At the ML-DFT-r2SCAN level, the (11-20) facet of Y4C2Te in R-3m shows a work function of 2.82 eV. According to ML-r2SCAN with HSE06 band edges, nitrogen on the oxygen site in Y3FeO6 in R-3 (remark: further charges may be stable) has a donor level (+/0) above Ev of 1.40 eV.